Learned estimates of DFT results for materials that may not exist.

ML-r2SCAN run on CaHf2NiO6 in Amm2 finished: Poisson ratio (ν) = 0.28
ML-r2SCAN+rVV10 run on Sr3Ga2Sb4 in C2/c finished: Poisson ratio (ν) = 0.26
ML-r2SCAN run on orthorhombic MgLu2SiC in Cmcm finished: Poisson ratio (ν) = 0.20
ML-r2SCAN+U run on monoclinic RuCoSr3O6 in C2/c finished: Poisson ratio (ν) = 0.29
ML-r2SCAN run on orthorhombic Sn2Co2TaSc in Pmn2_1 finished: Poisson ratio (ν) = 0.28
ML-r2SCAN+rVV10 run on Na2In2TeS6 in C2/m finished: Poisson ratio (ν) = 0.26
ML-r2SCAN run on monoclinic Zn8Ir2Si in C2/m finished: Poisson ratio (ν) = 0.32
ML-r2SCAN+U run on monoclinic Co9Zn3S16Cl8O40 in P2_1/c finished: Poisson ratio (ν) = 0.27
ML-r2SCAN run on tetragonal InRh2La3 in P4/mmm finished: Poisson ratio (ν) = 0.40
ML-r2SCAN run on tetragonal SnTb2Ge2 in P4/mbm finished: Poisson ratio (ν) = 0.36
ML-r2SCAN+U run on orthorhombic CdSrF4 in Cccm finished: Poisson ratio (ν) = 0.33
ML-r2SCAN run on monoclinic Eu2Ca3Ge10N10 in C2 finished: Poisson ratio (ν) = 0.27
ML-r2SCAN run on orthorhombic Sr3C4Sb4 in Immm finished: Poisson ratio (ν) = 0.32
ML-r2SCAN run on hexagonal NiLaAsO6 in P6_322 finished: Poisson ratio (ν) = 0.31
ML-r2SCAN run on orthorhombic Pt5Be2Mn3 in Pnma finished: Poisson ratio (ν) = 0.30
ML-r2SCAN+U run on monoclinic Fe5Ga4BaO15 in C2 finished: Poisson ratio (ν) = 0.31
ML-r2SCAN run on orthorhombic Ba6GeS4 in Cmcm finished: Poisson ratio (ν) = 0.27
ML-r2SCAN run on CaPtLa in Pnma finished: Poisson ratio (ν) = 0.35
ML-r2SCAN run on monoclinic CaZn3Ge7Au27 in C2 finished: Poisson ratio (ν) = 0.43
ML-r2SCAN run on monoclinic In3Pt2Mg4 in C2/m finished: Poisson ratio (ν) = 0.30
ML-r2SCAN run on tetragonal AuHf2AcN in P4/mmm finished: Poisson ratio (ν) = 0.27
ML-r2SCAN run on hexagonal RuBa6Sb2 in P-62m finished: Poisson ratio (ν) = 0.28
ML-r2SCAN run on monoclinic Mn8Sc2LaCa in Pm finished: Poisson ratio (ν) = 0.19
ML-r2SCAN+rVV10 run on C6F7N3OW in P-1 finished: Poisson ratio (ν) = 0.31
ML-r2SCAN run on ScZnGa in Cmm2 finished: Poisson ratio (ν) = 0.21
ML-r2SCAN run on tetragonal Si2Ta13 in I4_1/amd finished: Poisson ratio (ν) = 0.35
ML-r2SCAN run on cubic TlNi6Y12 in Im-3 finished: Poisson ratio (ν) = 0.29
ML-r2SCAN+U run on Ga2Co2AgPO8 in Amm2 finished: Poisson ratio (ν) = 0.35
ML-r2SCAN run on FeIr2Sn4 in I4/mmm finished: Poisson ratio (ν) = 0.31
ML-r2SCAN run on Zr2Bi2Sn in R3m finished: Poisson ratio (ν) = 0.29
ML-r2SCAN run on hexagonal LaP3Ge2 in P6_3/mmc finished: Poisson ratio (ν) = 0.27
ML-r2SCAN run on monoclinic Fe5Tl3Ca2SrO15 in C2/m finished: Poisson ratio (ν) = 0.33